crystal, theory, unrelaxed work of separation [J/m²]
monolayer WS2 on VN(100), ML-r²SCAN+rVV10, 0.57
monolayer Bi2Te3 on Ru(10-10), ML-r²SCAN+rVV10, 3.34